Machine-learning estimates, not calculations

ML-hybrid DFT (HSE06) predicts that the (Cd_Al + Si_Al) complex in theta-Al2O3 (remark: shallow levels aren't counted) has an E(+1/0) - E_VBM of 0.52 eV.

ML-estimated hybrid DFT (HSE06) predicts that the (Ga_Ti + La_Ti) complex in rutile TiO2 (remark: shallow levels aren't counted) has an E(+1/0) - E_VBM of 0.31 eV.

ML-hybrid DFT (HSE06) predicts that the (C_O + Mg_Sn) complex in tetragonal rutile SnO2 (remark: shallow levels aren't counted) has an E(+2/0) - E_VBM of 2.5 eV.

ML-hybrid DFT (HSE06) predicts that the (Cd_Si + K_i) complex in beta-Si3N4 (remark: shallow levels aren't counted) has an E(0/-1) - E_VBM of 1.1 eV.

ML-predicted hybrid DFT (HSE06) predicts that the (Mg_Ga + Sn_In) complex in InGaZnO4 [#10] (ordered alloy phase) (remark: shallow levels aren't counted) has an E(+1/0) - E_VBM of 0.11 eV.

ML-predicted hybrid DFT (HSE06) gives the (C_Mg + Sn_Mg) complex in MgO [#225] (remark: shallow levels aren't counted) an E(-1/-2) - E_VBM of 5.4 eV.

ML-estimated hybrid DFT (HSE06) predicts that the (Cd_Si + H_i) complex in diamond cubic Si [#227] (remark: shallow levels aren't counted) has an E(+1/0) - E_VBM of 0.13 eV.

surrogate hybrid DFT (HSE06) predicts that Cd on Ga's site next to Mo on Ga's site in beta-Ga2O3 [C2/m] (remark: shallow levels aren't counted) has an E(+1/0) - E_VBM of 2.46 eV.

ML-predicted hybrid DFT (HSE06) predicts that the (B_Al + Te_N) complex in wurtzite AlN [#186] (remark: shallow levels aren't counted) has an E(+1/0) - E_VBM of 5.1 eV.

surrogate hybrid DFT (HSE06) gives the (Cu_Hf + Mn_i) complex in HfSiO4 [#141] (remark: shallow levels aren't counted) an E(-1/-2) - E_VBM of 4.35 eV.

estimated hybrid DFT (HSE06) predicts that I on O's site next to interstitial Be in alpha-quartz SiO2 [P3221] (remark: shallow levels aren't counted) has an E(+1/0) - E_VBM of 6.3 eV.

ML-estimated hybrid DFT (HSE06) predicts that the (Be_B + Ti_B) complex in zinc blende BAs (remark: shallow levels aren't counted) has an E(0/-1) - E_VBM of 1.52 eV.

surrogate hybrid DFT (HSE06) predicts that the (In_Sr + Be_i) complex in antiferrodistortive SrTiO3 (remark: shallow levels aren't counted) has an E(+3/+2) - E_VBM of 3.33 eV.

estimated hybrid DFT (HSE06) gives Sn on Ga's site next to interstitial Li in wurtzite GaN [P63mc] (remark: shallow levels aren't counted) an E(+2/0) - E_VBM of 3.04 eV.

ML-estimated hybrid DFT (HSE06) predicts that the (Mo_Ce + K_i) complex in fluorite CeO2 (remark: shallow levels aren't counted) has an E(0/-1) - E_VBM of 3.26 eV.

ML-estimated hybrid DFT (HSE06) predicts that the (Cl_i + Li_i) complex in 3C-SiC (remark: shallow levels aren't counted) has an E(+2/0) - E_VBM of 1.55 eV.

ML-hybrid DFT (HSE06) gives the (Ca_B + F_i) complex in hexagonal BN (remark: shallow levels aren't counted) an E(+2/+1) - E_VBM of 0.28 eV.

ML-estimated hybrid DFT (HSE06) predicts that the (N_C + N_i) complex in cubic diamond (C) (remark: shallow levels aren't counted) has an E(+1/0) - E_VBM of 0.99 eV.

surrogate hybrid DFT (HSE06) gives the (Cd_Y + Cl_i) complex in bixbyite Y2O3 (remark: shallow levels aren't counted) an E(+2/+1) - E_VBM of 0.47 eV.

ML-hybrid DFT (HSE06) gives the (C_In + S_P) complex in zinc blende InP (remark: shallow levels aren't counted) an E(+2/0) - E_VBM of 0.68 eV.

ML-predicted hybrid DFT (HSE06) gives the (Ni_Ga + C_i) complex in 3C-GaP (remark: shallow levels aren't counted) an E(+1/0) - E_VBM of 0.49 eV.

estimated hybrid DFT (HSE06) gives the (N_O + V_O) complex in baddeleyite-type HfO2 (remark: shallow levels aren't counted) an E(+4/+1) - E_VBM of 1.31 eV.

ML-predicted hybrid DFT (HSE06) predicts that the (Ba_Zr + Y_Zr) complex in m-ZrO2 (remark: shallow levels aren't counted) has an E(+2/+1) - E_VBM of 0.31 eV.

surrogate hybrid DFT (HSE06) predicts that the (W_Ga + H_i) complex in CuAu-I ordered In0.5Ga0.5As (ordered alloy phase) (remark: shallow levels aren't counted) has an E(+2/+1) - E_VBM of 0.46 eV.

ML-hybrid DFT (HSE06) gives the (W_In + Na_i) complex in c-In2O3 (remark: shallow levels aren't counted) an E(+3/+2) - E_VBM of 2.56 eV.

surrogate hybrid DFT (HSE06) gives Re on Mo's site next to interstitial F in 2H-MoS2 [P63/mmc] (remark: shallow levels aren't counted) an E(0/-1) - E_VBM of 1.37 eV.

surrogate hybrid DFT (HSE06) gives the (Te_N + H_i) complex in sinoite (Si2N2O) (remark: shallow levels aren't counted) an E(0/-2) - E_VBM of 5.95 eV.

surrogate hybrid DFT (HSE06) gives the (Si_La + Cu_i) complex in hexagonal La2O3 (remark: shallow levels aren't counted) an E(+2/0) - E_VBM of 4.18 eV.

ML-predicted hybrid DFT (HSE06) gives the (Ga_Sb + Nb_Ga) complex in zinc blende GaSb (remark: shallow levels aren't counted) an E(-1/-2) - E_VBM of 0.36 eV.

ML-predicted hybrid DFT (HSE06) gives the (In_Zr + Re_Hf) complex in ordered Hf0.5Zr0.5O2 [#7] (ordered alloy phase) (remark: shallow levels aren't counted) an E(+2/+1) - E_VBM of 2.51 eV.

surrogate hybrid DFT (HSE06) gives Ge on Be's site next to Te on O's site in wurtzite BeO [P63mc] (remark: shallow levels aren't counted) an E(+2/0) - E_VBM of 4.93 eV.

ML-hybrid DFT (HSE06) predicts that the (Be_Zn + Ca_Zn) complex in zinc blende ZnS [#216] (remark: shallow levels aren't counted) has an E(+1/0) - E_VBM of 0.16 eV.